Approximate values from a learned model for real and hypothetical materials (not calculations):

Compound  Symmetry  Method  Energy separation to the next conduction band [eV]
YInAl2S6  C2/c  ML-r2SCAN meta-GGA  0.44
C6H4ClCd2N5  Cc  ML-r²SCAN+rVV10  0.04
monoclinic RaSr<sub>2</sub>OsO<sub>6</sub>(O<sub>2</sub>)  P2/m, #10  ML-r2SCAN meta-GGA  0.29
Ac4H6S8O4  R3c  ML-r²SCAN+rVV10  0.28
orthorhombic SbSeBr  Pnma, #62  ML-r²SCAN+rVV10  0.04
Pb2UTeO8  P21/c  ML-r2SCAN meta-GGA  0.01
orthorhombic Cs<sub>2</sub>KGaN<sub>2</sub>  Ibam, #72  ML-r²SCAN+rVV10  0.62
orthorhombic LaSeF  C222, #21  ML-r2SCAN meta-GGA  0.89
orthorhombic LaBO<sub>3</sub>  -  ML-r2SCAN meta-GGA  0.00
monoclinic C<sub>13</sub>H<sub>10</sub>BrNO  P2<sub>1</sub>, #4  ML-r²SCAN+rVV10  0.00
monoclinic Ba<sub>2</sub>Ca<sub>2</sub>AsPO  Cm, #8  ML-r2SCAN meta-GGA  1.13
SrCaNdSbO6  P222  ML-r2SCAN meta-GGA  0.29
triclinic C<sub>4</sub>H<sub>8</sub>F<sub>4</sub>OSe  P-1, #2  ML-r²SCAN+rVV10  0.07
orthorhombic NaTlPb<sub>2</sub>Cl<sub>4</sub>  Pnna, #52  ML-r²SCAN+rVV10  0.14
orthorhombic Rb<sub>2</sub>PbGe<sub>2</sub>O<sub>6</sub>  C222<sub>1</sub>, #20  ML-r2SCAN meta-GGA  0.66
rhombohedral Sr<sub>2</sub>TiNb<sub>2</sub>SiO<sub>11</sub>  R3m, #160  ML-r2SCAN meta-GGA  0.08